Estimated by a model fitted to DFT

| compound | symmetry | system | functional | remark | result |
|---|---|---|---|---|---|
| Al2O3 | C2/m | Fe interstitial [+2], θ-phase | ML-predicted HSE06 | - | migration energy 0.55 eV |
| rhombohedral LaAlO3 | R-3c | substitutional Mo on the La site next to K occupying one Al site | ML-predicted HSE06 | - | energy lowering upon pairing, K_Al(-2) + Mo_La(+2) → K_Al–Mo_La(0) 1.4 eV |
| zinc-blende GaP | F-43m | As substituting for P next to the W-on-Ga substitution | surrogate HSE06 | - | charge-conserving binding energy for As_P(0) + W_Ga(0) → As_P–W_Ga(0) 0.28 eV |
| polar orthorhombic HfO2 | - | C at an O site next to W substituting for Hf | surrogate HSE06 | - | complex binding energy for total charge -8 -1.02 eV |
| silicon | - | nearest-neighbour configuration of the V_Si defect and an interstitial K atom | ML-estimated HSE06 | shallow levels aren't counted | ε(0/-1) above the valence band maximum 0.69 eV |
| hexagonal La2O3 | P-3m1 | nearest-neighbor pair of substitutional zirconium on the lanthanum sublattice and lithium on the lanthanum site | surrogate HSE06 | - | binding energy with pair and constituents neutral 3.83 eV |
| tetragonal SrTiO3 | I4/mcm | P on O's site next to Sb on Ti's site | ML-estimated HSE06 | - | binding energy (positive if they attract) (Fermi level at mid-gap) -0.02 eV |
| 4H-SiC | P63mc | nearest-neighbour configuration of an extra H atom between lattice sites and the Li interstitial | ML-predicted HSE06 | shallow levels aren't counted | thermodynamic charge transition level (+2/0) from the valence band 1.22 eV |
| ZnTe | F-43m | vacancy-mediated F_Te (V_Te partner) in the +1 charge state, zinc-blende | ML-predicted HSE06 | - | energy barrier for diffusion (excluding formation) 2.04 eV |
| CaF2 | Fm-3m | La_Ca-Sr_Ca complex | ML-predicted HSE06 | - | binding energy of the complex formed via La_Ca(0) + Sr_Ca(0) → La_Ca–Sr_Ca(0) 0.12 eV |
| tungstenite (WS2) | P63/mmc | N on S's site next to Zr on W's site | ML-predicted HSE06 | - | binding energy evaluated at mid-gap -0.25 eV |
| monoclinic Ga2O3 | - | Be on Ga's site next to interstitial O | ML-predicted HSE06 | - | complex binding energy, Be_Ga(+1) + O_i(+1) → Be_Ga–O_i(+2) 1.12 eV |
| ZnSe | F-43m | migration of interstitial Ru, zinc-blende, charge +1 | estimated r2SCAN | - | migration barrier 0.78 eV |
| GaN | P63mc | interstitially diffusing Ta with charge +4, wurtzite | ML-r2SCAN | - | energy barrier for diffusion (excluding formation) 1.65 eV |
| Cu2O | Pn-3m | B on Cu's site next to C on O's site | surrogate HSE06 | - | energy lowering upon pairing, B_Cu(+1) + C_O(-1) → B_Cu–C_O(0) 2.33 eV |
| In2O3 | Ia-3 | vacancy-mediated iron diffusion, bixbyite, on In's site, paired with a vacancy of In, charge -1 | surrogate HSE06 | - | diffusion barrier 2.33 eV |